Learned estimates of DFT results for materials that may not exist (not first-principles results):

Compound & Symmetry & System & Functional & Remark & Result \\
\hline
KAuIn2SeS3 & P-1 & - & ML-r2SCAN+rVV10 & - & predicted E_g 2.03 eV \\
Zn2GeSiP4 & I-4 & Sb on Ge's site & ML-r2SCAN with HSE06 band edges & further charges may be stable & transition level ε(+/0) measured from the VBM 1.56 eV \\
Y4In2O & I4/mmm & - & ML-r2SCAN+rVV10 & - & bulk modulus K 71 GPa \\
Mg2MnAsO6 & P1 & - & ML-r2SCAN+U & - & effective mass of holes 5.6 mₑ \\
IrGa & Pm-3m & - & ML-r2SCAN, quasi-harmonic to first order & - & α_V/3 at room temperature (r2SCAN) 10.9 ppm/K \\
PrOI(001)/Sr2Sn(001) heterointerface & - & - & ML-r2SCAN+rVV10 with HSE06 band edges & 4f levels left out & VBO (PrOI relative to Sr2Sn) -3.86 eV \\
BaAgSb(10-12)/monoclinic BiVO4(11-1) heterointerface, coincidence cell 2 & - & - & ML-r2SCAN+rVV10 with HSE06 band edges & - & VBO (BaAgSb relative to BiVO4) 3.24 eV \\
Ti3Pd electrode on amorphous HfO2, interfacial oxygen 4.5 nm⁻² & - & - & ML-r²SCAN & a learned potential made the glass; this method failed a lab check & effective work function of the metal on the dielectric 3.68 eV \\
AgAlO2 (silver aluminate) & P63/mmc & Co_O defect & ML-HSE06 & further charges may be stable & transition level ε(+/0) measured from the VBM 1.10 eV \\
In0.25Ga0.75As0.3125Sb0.6875/In0.75Al0.25As0.9375Sb0.0625 heterostructure, (001) orientation, at the in-plane lattice constant of GaSb & - & - & ML-HSE06+SOC & this method failed a lab check & VBO (In0.25Ga0.75As0.3125Sb0.6875 relative to In0.75Al0.25As0.9375Sb0.0625) 0.47 eV \\
4H-SiC channel with an amorphous Ti0.6Sc0.4O1.31N0.33 dielectric & - & - & ML-r2SCAN with hybrid band edges & a learned potential made the glass; this method failed a lab check & conduction band offset (Ti0.6Sc0.4O1.31N0.33 minus 4H-SiC) -0.64 eV \\
CsNaThO3 & P21/m & - & ML-r²SCAN & - & electron effective mass m* 0.58 mₑ \\